Surrogate-model predictions for known or invented materials (not calculations):

crystal; symmetry; theory; remark; maximum zone-center phonon frequency (no LO-TO splitting) [cm-1]
Li3VSe4; #215; ML-r2SCAN+rVV10; without LO-TO splitting; 418
Na3NbSe4; #114; ML-r2SCAN+rVV10; without LO-TO splitting; 311
Ti2Si; #189; ML-DFT-r2SCAN; without LO-TO splitting; 442
TeLi3; #147; ML-DFT-r2SCAN; without LO-TO splitting; 413
La3CoS6; #36; ML-r2SCAN+U; without LO-TO splitting; 341
K3TaNb2B6O18; #7; ML-DFT-r2SCAN; without LO-TO splitting; 1454
NiScMnO6; #102; ML-r2SCAN+U; without LO-TO splitting; 748
InNiBSe4; C2/c; ML-r2SCAN+rVV10; without LO-TO splitting; 713
GaTiCl3; #12; ML-r2SCAN+U+rVV10; without LO-TO splitting; 329
CsHoO2; #15; ML-DFT-r2SCAN; without LO-TO splitting; 565
SrFeF5; #14; ML-r2SCAN+U; without LO-TO splitting; 584
Ag3NbO4; #2; ML-DFT-r2SCAN; without LO-TO splitting; 774